{"formula": "As3 Mg3 Rb1 Zn1", "sg": "Pmm2", "xc": "ML-r2SCAN + SOC", "valence spin splitting coefficient α [eV Å]": 0.177}
{"formula": "LaO2", "sg": "P41212", "xc": "ML-r2SCAN + SOC", "valence spin splitting coefficient α [eV Å]": 0.071}
{"formula": "As4 In1 La1 Mg2 Zn1", "sg": "P41", "xc": "ML-r2SCAN + SOC", "valence spin splitting coefficient α [eV Å]": 0.143}
{"formula": "Ag2Si2O5", "sg": "P21/c", "xc": "ML-r2SCAN + SOC", "valence spin splitting coefficient α [eV Å]": 0.000}
{"formula": "Ge1 Pb2 S6 Sr1", "sg": "R3", "xc": "ML-r2SCAN + SOC", "valence spin splitting coefficient α [eV Å]": 0.193}
{"formula": "La1 S2 Se2 V1", "sg": "P-1", "xc": "ML-r2SCAN + SOC", "valence spin splitting coefficient α [eV Å]": 0.000}
{"formula": "Ge3 N13 Na7 Ta4", "sg": "P1", "xc": "ML-r2SCAN + SOC", "valence spin splitting coefficient α [eV Å]": 0.092}
{"formula": "BaTeF6", "sg": "R-3m", "xc": "ML-r2SCAN + SOC", "valence spin splitting coefficient α [eV Å]": 0.000}